{"formula": "Na3LiSn2Bi2O9", "sg": "C2/m", "xc": "ML-DFT-r2SCAN", "shear modulus μ [GPa]": 39.1}
{"formula": "Cs2Sr4Te5", "sg": "P-3m1", "case": "Cs vacancy, in the growth that favours it most", "xc": "ML-r²SCAN with HSE06 band edges", "remark": "further charges may be stable", "defect formation energy E^f for a mid-gap Fermi level [eV]": 0.06}